Every entry in this file is a machine-learned estimate of what the listed functional would return, not a calculated or measured result. Some random noise has been added.

ML-HSE predicts the complex binding energy (positive means attraction) for neutral pair from neutral constituents for the Pt-O pair (Pt_i–O_i) in InGaZnO4 (P2/m, ordered alloy) to be 2.5 eV.
Our ML-HSE estimate of the binding energy (positive if they attract) (between neutral defects) for La on Si's site next to interstitial Mn in zinc-blende SiGe (F-43m, an ordered alloy) is about 2.0 eV.
For Sc on Si's site next to interstitial C in diamond cubic Si (Fd-3m), the ML-HSE E_bind for neutral defects (energy cost of separating the pair) is about 2.8 eV.
Based on ML-HSE, the pairing energy for neutral pair from neutral constituents (positive if bound) for As-site H neighboring S at an interstitial site in cubic boron monoarsenide (F-43m) is estimated at about 5.7 eV.
ML-HSE predicts the complex binding energy (neutral defects, positive if bound) for As on O's site next to Sc on In's site in bixbyite In2O3 (Ia-3) to be about -0.4 eV.
If you need the relaxed separation work (lower of the values for leaving the impurity on the film or on the substrate) for nickel monoaluminide (110) deposited over H at an areal density of 12.7 nm^-2 on aluminium diboride-type yttrium diboride (10-11) (remark: not checked against measurements), ML-r²SCAN gives 0.77 J/m².
Next is the nearest-neighbour pair of substitutional Au on the Te site and an extra N atom on the monolayer in molybdenum ditelluride monolayer, where ML-HSE puts the neutral-pair binding energy at 0.70 eV.
Method: ML-r²SCAN; property: segregation energy per atom (most stable interface position minus a position inside the semiconductor); structure: the Sc interstitial at the boundary between silicon (100) and a film of calcium (remark: an idealized interface); value: -0.9 eV.
The ML-r²SCAN dopant segregation energy (best interface site relative to the semiconductor interior, negative if the interface is preferred) for the Pt interstitial at the junction of rhenium (hcp) and germanium (100) (remark: an idealized interface) is -2.3 eV.
System: Sb replacing Si neighboring an interstitial Hf atom in zinc-blende Si0.5Ge0.5 (No. 216, atomically ordered alloy); functional: ML-HSE; binding energy of the complex (neutral pair from neutral constituents, positive if bound): about 0.3 eV.
The ML-r²SCAN segregation energy (final minus initial energy as the dopant leaves the semiconductor interior for the best interface site) for Ga substituting for Si at the boundary between silicon (100) and a film of rhodium silicide (FeSi type) (remark: an idealized interface) is -0.92 eV.
With exchange and correlation described by ML-HSE, the binding energy of the complex (isolated defects minus complex) for neutral defects for a Mg_Ge-Pd_i pair in diamond-cubic germanium (Fd-3m, no. 227) is 1.75 eV.
Turning to substitutional S paired with substitutional Li in diamond cubic elemental silicon (No. 227), the ML-HSE binding energy (positive if they attract) (between neutral defects) amounts to about 3.86 eV.
